Surrogate-model predictions

{"formula": "3C-SiC", "case": "O on C's site next to S on C's site", "xc": "ML-predicted HSE06", "binding energy (positive if they attract) (Fermi level at the valence band's top) [eV]": -1.75}
{"formula": "silicon", "case": "Co on Si's site next to Pt on Si's site", "xc": "surrogate HSE06", "complex binding energy, Co_Si(-1) + Pt_Si(0) → Co_Si–Pt_Si(-1) [eV]": 1.13}
{"formula": "HfO2", "sg": "Pca21", "case": "tin at a hafnium site paired with zirconium replacing a hafnium atom", "xc": "ML-predicted HSE06", "charge-neutral pair binding energy [eV]": 0}
{"formula": "zinc-blende GaAs", "case": "complex of O replacing an As atom and a Li_i interstitial", "xc": "ML-estimated HSE06", "binding energy (positive if they attract) (Fermi level at mid-gap) [eV]": 0.29}
{"formula": "wurtzite AlN", "case": "Pd(i) [+2]", "xc": "ML-estimated r2SCAN", "migration barrier [eV]": 1.51}
{"formula": "Hf0.5Zr0.5O2 in hafnia's polar orthorhombic form, with Hf and Zr in alternate (001) planes", "case": "first-neighbour pair formed by the Ti-on-Zr substitution and Ga substituting for Hf", "xc": "estimated HSE06", "binding energy (positive if they attract) (between neutral defects) [eV]": 0.22}
{"formula": "monoclinic ZrO2", "case": "one Ta atom in place of a host Zr atom in the first coordination shell of a single K interstitial", "xc": "surrogate HSE06", "binding energy for E_F pinned at the conduction band's bottom [eV]": 0.32}
{"formula": "bixbyite In2O3", "sg": "Ia-3", "case": "beryllium substituting for indium next to a chromium atom at an interstitial site", "xc": "surrogate HSE06", "remark": "shallow levels aren't counted", "location of ε(+2/+1) above the valence band edge [eV]": 1.86}
{"formula": "CuAu-I ordered InGaAs2", "sg": "P-4m2", "case": "aluminum atom occupying an indium site beside an aluminum atom occupying an indium site, an ordered alloy", "xc": "ML-predicted HSE06", "neutral-state association energy [eV]": -0.11}
{"formula": "TiO2", "sg": "P42/mnm", "case": "Ca on the Ti site paired with a Ti vacancy in the -6 charge state, rutile", "xc": "surrogate HSE06", "energy barrier for diffusion (excluding formation) [eV]": 1.87}
{"formula": "zinc-blende InP", "case": "Sn on In's site next to interstitial Cu", "xc": "ML-estimated HSE06", "binding energy for E_F pinned at the valence band's top [eV]": -0.32}
{"formula": "zinc-blende CdTe", "case": "nitrogen on the tellurium site paired with a missing cadmium atom", "xc": "ML-predicted HSE06", "binding energy (attraction positive) for N_Te(-1) + v_Cd(0) → N_Te–v_Cd(-1) [eV]": 0.09}
{"formula": "rutile SnO2", "case": "Li on Sn's site next to a vacancy of O", "xc": "ML-estimated HSE06", "remark": "shallow levels aren't counted", "0/-1 thermodynamic level (from VBM) [eV]": 1.09}
{"formula": "wurtzite GaN", "case": "nearest-neighbor pair of a Be interstitial and an Y atom occupying a Ga site", "xc": "ML-predicted HSE06", "binding energy (positive if they attract) (Fermi level at mid-gap) [eV]": 0.37}
{"formula": "diamond", "case": "In on C's site next to a vacancy of C", "xc": "surrogate HSE06", "reaction energy gain for In_C(0) + v_C(0) → In_C–v_C(0) [eV]": 9.72}
{"formula": "cubic Y2O3", "case": "Si_O-K_i pair", "xc": "estimated HSE06", "charge-neutral pair binding energy [eV]": 2.67}